Surrogate-model predictions for real and hypothetical materials (not calculations):

ML-r2SCAN+rVV10 gives Cl₆Cs₂HgSr (Fm3̄m, cubic) an average electron effective mass of 0.5 mₑ.
an ML model of a dielectric-dependent hybrid + SOC gives a β-Ga₁.₂₅Al₀.₇₅O₃/β-Ga₀.₅Al₁.₅O₃ heterostructure on β-Al₀.₂₅Ga₁.₇₅O₃(2̄01) (remark: this method failed a lab check) a valence-band offset (β-Al₀.₇₅Ga₁.₂₅O₃ minus β-Al₁.₅Ga₀.₅O₃) of 0.3 eV.
ML-DD-RSH-CAM predicts that a Mn_Al center in Al₂Ca₃P₄ (C2/c, monoclinic) (remark: further charges may be stable) has a (0/−1) level relative to the valence band maximum of 0.4 eV.
ML-r2SCAN meta-GGA predicts that NaS₂Sc(101̄4) (R3̄m, rhombohedral) has a valence band maximum below the vacuum level of 5.5 eV.